Crystal & Theory & Remark & n-type barrier height [eV] \\
\hline
monolayer antimonene on Pt(100) & ML-r2SCAN+rVV10 with HSE06 band edges & this method failed a lab check & 0.99 \\
1L-HfS2/niobium diselenide interface & ML-r2SCAN+rVV10 with HSE06 band edges & this method failed a lab check & 0.83 \\
monolayer GaS on Sn(100) & ML-r2SCAN+rVV10 with HSE06 band edges & this method failed a lab check & 0.67 \\
1L-BiOI/magnesium(10-10) interface & ML-r2SCAN+rVV10 with HSE06 band edges & this method failed a lab check & -0.68 \\
monolayer phosphorene on Zn(10-10) & ML-r2SCAN+rVV10 with HSE06 band edges & this method failed a lab check & 0.39 \\
1L-SnSe2/nickel ditelluride interface & ML-r2SCAN+rVV10 with HSE06 band edges & this method failed a lab check & 0.16 \\
1L-GeS/rhodium(110) interface & ML-r2SCAN+rVV10 with HSE06 band edges & this method failed a lab check & 0.98 \\
1L-ZrS2/bismuth(0001) interface & ML-r2SCAN+rVV10 with HSE06 band edges & this method failed a lab check & 0.25 \\
1L-MoSe2/Ta2Se interface & ML-r2SCAN+rVV10 with HSE06 band edges & this method failed a lab check & 0.29 \\
1L-SnSe/titanium nitride (100) interface & ML-r2SCAN+rVV10 with HSE06 band edges & this method failed a lab check & 0.09 \\
1L-PbI2/zirconium silicon sulfide interface & ML-r2SCAN+rVV10 with HSE06 band edges & this method failed a lab check & 0.59 \\
1L-SnSe2/tantalum(100) interface & ML-r2SCAN+rVV10 with HSE06 band edges & this method failed a lab check & 0.31 \\
1L-SnS2/antimony(0001) interface & ML-r2SCAN+rVV10 with HSE06 band edges & this method failed a lab check & 0.21 \\
1L-Bi2Se3/ruthenium aluminide (110) interface & ML-r2SCAN+rVV10 with HSE06 band edges & this method failed a lab check & -0.51 \\
1L-SnSe/rhodium(111) interface & ML-r2SCAN+rVV10 with HSE06 band edges & this method failed a lab check & 0.58 \\
1L-GeSe/antimony(0001) interface & ML-r2SCAN+rVV10 with HSE06 band edges & this method failed a lab check & 1.05 \\
1L-TiS3/molybdenum(111) interface & ML-r2SCAN+rVV10 with HSE06 band edges & this method failed a lab check & 0.05 \\
1L-SnSe2/zirconium silicon sulfide interface & ML-r2SCAN+rVV10 with HSE06 band edges & this method failed a lab check & 0.21 \\
1L-PdSe2/tantalum(111) interface & ML-r2SCAN+rVV10 with HSE06 band edges & this method failed a lab check & 1.33 \\
1L-α-In2Se3 (tetrahedral indium down)/zirconium nitride (100) interface & ML-r2SCAN+rVV10 with HSE06 band edges & this method failed a lab check & -0.02 \\
1L-GaS/iridium(110) interface & ML-r2SCAN+rVV10 with HSE06 band edges & this method failed a lab check & 0.93 \\
1L-MoSSe (S side down)/zirconium carbide (100) interface & ML-r2SCAN+rVV10 with HSE06 band edges & this method failed a lab check & 0.13 \\
1L-HfSe2/titanium nitride (100) interface & ML-r2SCAN+rVV10 with HSE06 band edges & this method failed a lab check & 0.14 \\
1L-PtSe2/ruthenium(11-20) interface & ML-r2SCAN+rVV10 with HSE06 band edges & this method failed a lab check & 1.53 \\
1L-ZrS3/niobium diselenide interface & ML-r2SCAN+rVV10 with HSE06 band edges & this method failed a lab check & 1.06 \\
1L-h-BN/ruthenium dioxide (110) interface & ML-r2SCAN+rVV10 with HSE06 band edges & this method failed a lab check & 3.92 \\
1L-PdSe2/niobium carbide (100) interface & ML-r2SCAN+rVV10 with HSE06 band edges & this method failed a lab check & 0.72 \\
1L-SnSe2/ruthenium dioxide (110) interface & ML-r2SCAN+rVV10 with HSE06 band edges & this method failed a lab check & 0.43 \\
1L-PtS2/chromium(110) interface & ML-r2SCAN+rVV10 with HSE06 band edges & this method failed a lab check & 1.42 \\
1L-TiS3/molybdenum disilicide (110) interface & ML-r2SCAN+rVV10 with HSE06 band edges & this method failed a lab check & 0.16 \\
1L-SnS2/zirconium carbide (100) interface & ML-r2SCAN+rVV10 with HSE06 band edges & this method failed a lab check & 0.14 \\
monolayer Bi2Se3 on Mo(110) & ML-r2SCAN+rVV10 with HSE06 band edges & this method failed a lab check & -0.48 \\